Task: estimate the ML-DFT-HSE06 result for MgVI6F2 (P2/c).
Answer: estimated bandgap 0.14 eV